Surrogate-model predictions

At the estimated r2SCAN level, diffusion of the Hf_Y-V_Y complex in bixbyite Y₂O₃ (-2 charge state) shows a migration barrier of 3.23 eV.
At the estimated HSE06 level, the Cu-Hf pair (Cu_Ga–Hf_Ga) in zincblende GaAs (F4̄3m, No. 216) shows an association energy (positive if bound) for (Cu_Ga–Hf_Ga)⁰ from Cu_Ga¹⁻ + Hf_Ga¹⁺ of 0.38 eV.
According to surrogate r2SCAN, vanadium migration by the interstitial mechanism in ZrO2 (P21/c) (monoclinic, charge +5) has a migration barrier of 2.01 eV.
At the estimated HSE06 level, the Se-Se pair (Se_N–Se_N) in β-Si₃N₄ shows an association energy (positive if bound) for neutral defects of 1.4 eV.
According to ML-HSE06, the Ca-Na pair (Ca_Hf–Naᵢ) in monoclinic HfO₂ (P2₁/c, No. 14) (remark: shallow levels aren't counted) has an ε(1+/1-) − Ev of 0.96 eV.
At the ML-predicted HSE06 level, the F-Na pair (F_C–Naᵢ) in 4H-SiC (P6₃mc, No. 186) (remark: shallow levels aren't counted) shows an ε(4+/3+) − Ev of 0.34 eV.
According to estimated r2SCAN, Re migration by the vacancy mechanism in AlN (P63mc) (wurtzite, on Al's site, paired with a vacancy of Al, charge +1) has a migration barrier of 3.32 eV.
At the ML-predicted r2SCAN level, Sn migration by the interstitial mechanism in LaAlO3 (R-3c) (rhombohedral, charge 0) shows a migration barrier of 0.95 eV.
At the ML-r2SCAN level, Taᵢ migration in rhombohedral YOF (+5 charge state) shows a migration barrier of 2.57 eV.
According to ML-predicted HSE06, Be on W's site next to Mo on W's site in 2H-WS2 (P63/mmc) (remark: shallow levels aren't counted) has an ε(1-/2-) − Ev of 0.66 eV.
According to ML-predicted HSE06, the Re-C pair (Re_W–Cᵢ) in 2H-WSe₂ (P6₃/mmc, No. 194) has an association energy (positive if bound) for (Re_W–Cᵢ)⁰ from Re_W⁰ + Cᵢ⁰ of 0.77 eV.
According to ML-predicted HSE06, Crᵢ migration in rutile SnO₂ (+1 charge state) has a migration barrier of 0.43 eV.